# Estimates from a network trained on simulations for known or invented materials

ML-r2SCAN run on VMn4Co10Ge5 (space group R-3m) finished: elastic anisotropy (universal index) = 0.60
ML-r2SCAN+rVV10 run on LiErTe2 (space group R-3m) finished: elastic anisotropy (universal index) = 0.76